Estimates for ideal, clean interfaces

{"compound": "film of In(001) on BaI2(100)", "method": "estimated r2SCAN+rVV10", "remark": "this method failed a lab check: work of separation", "interfacial work of separation [J/m^2]": 0.23}
{"compound": "R32 Ni3Se2(10-11) on Pnnm RuSb2(101)", "method": "estimated r2SCAN+rVV10", "remark": "this method failed a lab check: work of separation", "interfacial work of separation [J/m^2]": 1.23}
{"compound": "Fm-3m Li2O(111) on P4/nmm NdSF(001)", "method": "estimated r2SCAN+rVV10", "interfacial work of separation [J/m^2]": 0.4}
{"compound": "film of ZrGe2(010) on ZnSiAs2(100)", "method": "estimated r2SCAN+rVV10", "remark": "this method failed a lab check: work of separation", "interfacial work of separation [J/m^2]": 1.42}